Surrogate-model predictions

formula  system  functional  pair binding energy (positive means attraction) for Fe<sub>Hf</sub>′′ + Si<sub>O</sub>′ ⇌ (Fe<sub>Hf</sub>-Si<sub>O</sub>)′′′ [eV]
m-hafnium dioxide  iron–silicon defect pair (Fe<sub>Hf</sub>–Si<sub>O</sub>)  surrogate hybrid DFT (HSE06)  0.59